Learned estimates of DFT results for known or invented materials (not first-principles results)

## BeO2H2 (001) [P212121]/CaF2 (110) [Fm-3m] junction
ML-r²SCAN+rVV10 results
remark: this method failed a lab check
work of separation: 0.8 J/m²

## AgSbF6 (100) [Ia-3]/NbFeSb (110) [F-43m] stack
ML-r²SCAN+rVV10 with HSE06 band edges results
valence offset (film less substrate): -2.7 eV